## AgAlTeS (space group I212121)
ML-G0W0 with spin-orbit coupling results
estimated band gap: 2.36 eV

## RbY12Se3O9F13 (space group R-3m)
ML-DFT-HSE06 results
estimated band gap: 3.39 eV

## GeBi2CSO9 (space group P21)
ML-DFT-HSE06 results
estimated band gap: 4.79 eV

## RbSmSe2 (space group R-3m)
ML-DFT-HSE06 results
remark: 4f levels left out
estimated band gap: 2.69 eV

## V13Bi2Pb2O26 (space group C2/m)
ML-DFT-HSE06 results
estimated band gap: 1.48 eV

## CsGdTe4 (space group P4/nbm)
ML-DFT-HSE06 results
estimated band gap: 0.79 eV

## LiMnInF6 (space group P42nm)
ML-DFT-HSE06 results
estimated band gap: 4.15 eV

## Sr3CuRe4O16 (space group C2/c)
ML-DFT-HSE06 results
estimated band gap: 1.03 eV

## RbNaGa2H8 (space group Cc)
ML-DFT-HSE06 results
estimated band gap: 5.98 eV

## InGaAl2Cl8 (space group P-3m1)
ML-DFT-HSE06 results
estimated band gap: 4.81 eV

## HfMn3Si2Hg3O15 (space group P21/c)
ML-DFT-HSE06 results
estimated band gap: 2.79 eV

## TiTaSbO6 (space group Pna21)
ML-GW (G₀W₀@r2SCAN) results
estimated band gap: 4.00 eV

## RbGeIO6 (space group P312)
an ML model of an optimally tuned hybrid with spin-orbit coupling results
estimated band gap: 6.28 eV

## Sr3AgMg8(PO4)8 (space group P-1)
ML-PBE0 results
estimated band gap: 2.93 eV

## Ga5SiO2N5 (space group P63mc)
ML-GW (G₀W₀@r2SCAN) results
estimated band gap: 3.71 eV

## P4O6 (space group Cmcm)
ML-DFT-HSE06 results
estimated band gap: 4.74 eV